Properties predicted by machine learning:

[ML-r2SCAN+rVV10] La₄ZrS₄ in No. 87: elastic tensor component C12 = 52 GPa